Output of a DFT surrogate for known or invented materials:

Q: What does ML-DFT-HSE06 give for UPbCs₂S₄ (P2/m)?
A: The estimated band gap is 2.29 eV.

Q: What does ML-DFT-HSE06 give for SrB2Se4 (Cc)?
A: The estimated band gap is 3.04 eV.